Estimated by a model fitted to DFT

| crystal | symmetry | system | method | migration barrier [eV] |
|---|---|---|---|---|
| bulk 2H-MoS₂ | - | Al hopping between interstitial positions, q=+3 | surrogate r2SCAN meta-GGA | 1.17 |
| fluorite-type CoSi₂ | - | diffusion of Co-site Br via Co vacancies | ML-r2SCAN meta-GGA | 2.85 |
| θ-Al₂O₃ | - | Pt hopping between interstitial positions, q=+1 | surrogate HSE06 hybrid DFT | 0.65 |
| Cu2O | Pn-3m | Fe migration by the interstitial mechanism, cuprite, charge +2 | estimated r2SCAN meta-GGA | 0.64 |
| rutile SnO₂ | - | Fe hopping between interstitial positions, q=+3 | ML-predicted r2SCAN meta-GGA | 0.58 |
| Cu | - | diffusion of Cu-site Sr via Cu vacancies | estimated r2SCAN meta-GGA | 1.34 |
| tetragonal ZrO₂ | - | Sb hopping between interstitial positions, q=-1 | surrogate r2SCAN meta-GGA | 0.95 |
| GaAs | - | Te hopping between interstitial positions, q=+2 | ML-estimated r2SCAN meta-GGA | 1.22 |
| Ge | - | Sb hopping between interstitial positions, q=+1 | surrogate r2SCAN meta-GGA | 0.91 |
| AlN | P63mc | Co migration by the interstitial mechanism, wurtzite, charge +3 | ML-r2SCAN meta-GGA | 2.81 |
| SiC | F-43m | As migration by the interstitial mechanism, 3C, charge -1 | ML-estimated r2SCAN meta-GGA | 1.77 |
| bulk 2H-WSe₂ | - | Si hopping between interstitial positions, q=+2 | surrogate r2SCAN meta-GGA | 1.26 |
| orthorhombic YF₃ | - | Cu hopping between interstitial positions, q=+2 | estimated HSE06 hybrid DFT | 1.65 |
| Si3N4 | P63/m | Nb migration by the interstitial mechanism, β-phase, charge +1 | surrogate r2SCAN meta-GGA | 0.74 |
| ZnSe | - | diffusion of Se-site P via Se vacancies, q=-1 | ML-predicted r2SCAN meta-GGA | 2.36 |
| InP | - | Ru hopping between interstitial positions, q=0 | ML-estimated r2SCAN meta-GGA | 0.98 |
| AlAs | - | diffusion of As-site F via As vacancies, q=-1 | estimated r2SCAN meta-GGA | 2.51 |
| CdTe | - | Be hopping between interstitial positions, q=0 | ML-estimated HSE06 hybrid DFT | 0.68 |
| C54 TiSi₂ | - | diffusion of Si-site Pt via Si vacancies | ML-predicted r2SCAN meta-GGA | 1.45 |
| ZnS | F-43m | Ga migration by the vacancy mechanism, zinc-blende, on S's site, paired with a vacancy of S, charge +1 | estimated r2SCAN meta-GGA | 2.04 |
| LiTaO3 | R3c | Ge migration by the interstitial mechanism, rhombohedral, charge +2 | estimated r2SCAN meta-GGA | 1.53 |
| Ga2O3 | C2/m | Se migration by the vacancy mechanism, β-phase, on O's site, paired with a vacancy of O, charge 0 | ML-HSE06 hybrid DFT | 3.86 |
| rocksalt TaC | - | diffusion of Ta-site Ag via Ta vacancies | estimated r2SCAN meta-GGA | 4.37 |
| ZnO | - | Pt hopping between interstitial positions, q=+2 | ML-HSE06 hybrid DFT | 1.31 |